Provenance: each value below was estimated by a machine-learned model emulating the named method, and none was calculated or measured. Some random noise has been added.

Method: ML-estimated r²SCAN; property: interface segregation energy; structure: an extra nickel atom between lattice sites at the boundary between Si(001) and a film of PdGe (MnP type) (remark: an idealized interface); value: -1.59 eV.
For one tellurium atom in place of a host Si atom at an interface site in the RhGe (MnP type)/SiGe(110) stack (remark: an idealized interface), the segregation energy per dopant atom expected from ML-estimated r²SCAN is -1.94 eV.
Using ML-estimated r²SCAN, we find that the interfacial dopant segregation energy for a single gold interstitial at the buried interface of Ni3Ge (Cu3Au type)-covered Si(001) (remark: an idealized interface) is about -1.5 eV.
Checked the ML-estimated r²SCAN segregation energy for Cu (fcc) on Si(110) with a substitutional carbon atom at the interface (remark: an idealized interface) and got -0.1 eV.
